- Ca1 F16 O2 S2 [P-1, #2]: ML-r2SCAN+rVV10 estimated E_g 4.2 eV
- cubic ZnS(100)/cubic PbTiO3(100): ML-r2SCAN+rVV10 with HSE06 band edges VBM of ZnS relative to PbTiO3 0.3 eV
- Fe2B(101) deposited on Y6WO12(11-20): ML-r2SCAN+rVV10 (remark: this method failed a lab check) work per unit area to separate the interface into two free surfaces 1.5 J m-2
- ordered Rb0.5K0.5GaBr4 [P-1, #2]: ML-r2SCAN+U+rVV10 effective mass (holes) 5 m_0
- VPd3/InAs(001) interface: ML-DFT (r2SCAN) specific interface energy γ_i 0.3 J m-2
- lithium tin selenide Li2SnSe3 [P21/c, #14], (10-4) face: ML-DFT (r2SCAN) ionization potential 5.8 eV
- potassium protactinium fluoride K2PaF7 [C2/c, #15], (10-1) face, from the bulk band edges: ML-DFT (r2SCAN) ionization potential 8.5 eV
- glassy Cu32Si17Zr51: ML-DFT (r2SCAN) (remark: a learned potential made the glass; the modulus is about 15% above a fully relaxed glass's) Young's modulus 100 GPa
- intermetallic Sr2Mg5Sc3Ga10 (0001) surface [P3m1, #156]: ML-DFT (r2SCAN) electron work function 3.0 eV
- Ba1 Bi1 Cl1 O6 Se2 [Cmc21, #36]: ML-r2SCANh estimated E_g 4.8 eV
- SrS(100) contacted by WN(0001): ML-r2SCAN+rVV10 with HSE06 band edges (remark: this method failed a lab check) Schottky barrier Φ_n 0.4 eV
- In0.1875Ga0.8125As/AlAs0.25P0.75 on GaAs(110): ML-HSE06+SOC (remark: this method failed a lab check) VBM of In0.1875Ga0.8125As relative to AlAs0.25P0.75 0.9 eV
- cesium thallium indium chloride CsTl2InCl4 [P2/m, #10]: ML-r2SCAN+rVV10 effective mass (holes) 0.6 m_0
- KLaAuAs [F-43m], (110) surface, from the bulk band edges: ML-r2SCAN+rVV10 ionization potential 3.3 eV
- CsYbCl3 [Pm-3m]: ML-r2SCAN+rVV10 (remark: without LO-TO splitting) ω_max(Γ) 250 1/cm
- PtSb(10-10) deposited on CuAlSe2(110): ML-r2SCAN+rVV10 (remark: this method failed a lab check) work per unit area to separate the interface into two free surfaces 0.6 J m-2